* NbS/α-Ga2O3 (11-20): ML-r²SCAN with HSE06 band edges (remark: this method failed a lab check) barrier height ΦBn 0.46 eV
* Y5Sn3/AlGaSb2 (001): ML-r²SCAN with HSE06 band edges (remark: this method failed a lab check) barrier height ΦBn 0.24 eV
* NiAl/4H-SiC (0001): ML-r²SCAN with HSE06 band edges (remark: this method failed a lab check) barrier height ΦBn 1.30 eV
* TiGa3/CdTe (110): ML-r²SCAN with HSE06 band edges (remark: this method failed a lab check) barrier height ΦBn 0.17 eV
* Fe/diamond (111): ML-r²SCAN with HSE06 band edges (remark: this method failed a lab check) barrier height ΦBn 4.12 eV
* Ti4P3/ZnO (10-10): ML-r²SCAN with HSE06 band edges (remark: this method failed a lab check) barrier height ΦBn -0.21 eV
* PdAs2/H-terminated diamond (110): ML-r²SCAN with HSE06 band edges (remark: this method failed a lab check) barrier height ΦBn 4.91 eV
* ZrZn/BeTe (001): ML-r²SCAN with HSE06 band edges (remark: this method failed a lab check) barrier height ΦBn 1.60 eV
* Er5Si3/Si (110): ML-r²SCAN with HSE06 band edges (remark: this method failed a lab check; 4f levels left out) barrier height ΦBn 0.36 eV
* MgCu2/InP (110): ML-r²SCAN with HSE06 band edges (remark: this method failed a lab check) barrier height ΦBn 0.22 eV
* MgAg/SiGe (100): ML-r²SCAN with HSE06 band edges (remark: this method failed a lab check) barrier height ΦBn 0.59 eV
* Mo2S3/AlGaN2 (10-10): ML-r²SCAN with HSE06 band edges (remark: this method failed a lab check) barrier height ΦBn 2.19 eV
* TiPt3 on O-terminated diamond(110): ML-r²SCAN with HSE06 band edges (remark: this method failed a lab check) barrier height ΦBn 3.57 eV
* LaCu2/InP (100): ML-r²SCAN with HSE06 band edges (remark: this method failed a lab check) barrier height ΦBn 0.00 eV
* TiRh3/Si (110): ML-r²SCAN with HSE06 band edges (remark: this method failed a lab check) barrier height ΦBn 0.63 eV
* Pd3Sn/β-Ga2O3 (100): ML-r²SCAN with HSE06 band edges (remark: this method failed a lab check) barrier height ΦBn 0.60 eV
* Nb3Ga2/ZnSe (001): ML-r²SCAN with HSE06 band edges (remark: this method failed a lab check) barrier height ΦBn 1.16 eV
* Y3Au2 on c-BN(001): ML-r²SCAN with HSE06 band edges (remark: this method failed a lab check) barrier height ΦBn 3.36 eV
* NbB/4H-SiC (0001): ML-r²SCAN with HSE06 band edges (remark: this method failed a lab check) barrier height ΦBn 1.31 eV
* BeCo on 4H-SiC(000-1): ML-r²SCAN with HSE06 band edges (remark: this method failed a lab check) barrier height ΦBn 1.17 eV
* MgGa2/Ge (111): ML-r²SCAN with HSE06 band edges (remark: this method failed a lab check) barrier height ΦBn 0.56 eV
* NbRh3 on O-terminated diamond(110): ML-r²SCAN with HSE06 band edges (remark: this method failed a lab check) barrier height ΦBn 3.49 eV
* ZrCr2/AlGaSb2 (110): ML-r²SCAN with HSE06 band edges (remark: this method failed a lab check) barrier height ΦBn 0.35 eV
* Pt3Sn on SiGe(001): ML-r²SCAN with HSE06 band edges (remark: this method failed a lab check) barrier height ΦBn 0.81 eV
* VIr on ZnO(000-1): ML-r²SCAN with HSE06 band edges (remark: this method failed a lab check) barrier height ΦBn 0.03 eV
* Pd5In3/Si (100), with As segregated at the interface: ML-r²SCAN with HSE06 band edges (remark: this method failed a lab check) barrier height ΦBn 0.48 eV
* TaAl3/α-Ga2O3 (11-20): ML-r²SCAN with HSE06 band edges (remark: this method failed a lab check) barrier height ΦBn 0.00 eV
* ScNi2/GaN (0001): ML-r²SCAN with HSE06 band edges (remark: this method failed a lab check) barrier height ΦBn 0.85 eV
* NbSi2/InAlP2 (001): ML-r²SCAN with HSE06 band edges (remark: this method failed a lab check) barrier height ΦBn 1.07 eV
* Ti2Pd3/AlSb (001): ML-r²SCAN with HSE06 band edges (remark: this method failed a lab check) barrier height ΦBn 0.99 eV
* Cr3Si/AlSb (110): ML-r²SCAN with HSE06 band edges (remark: this method failed a lab check) barrier height ΦBn 0.85 eV
* VPd2 on AlP(001): ML-r²SCAN with HSE06 band edges (remark: this method failed a lab check) barrier height ΦBn 0.79 eV